Estimates, from a fitted model

# ML-estimated mean atomic volume [Å³]
CeZnCo2 15.8
C9H6O2Se2 11.9
Rb3Os2HO9 17.2
Sr5CaSnS8 25
CAs3N2I13 37
P21/m InMo2O10 17.1
Dy7GaCo4Ge12 18.5
H3C2.7IO0.3 14.2
La5Nb3FeO16 13.2
KV2AgO4F4 13.7
K2TlBr5 35
Ce3SO6Cl3 16.8
BaSrBHO3 14.6
H10CaC4I3NO 15.2
Sm3In4Te6As3Se12 28
Ca2Mg5Ge8O22F2 11.9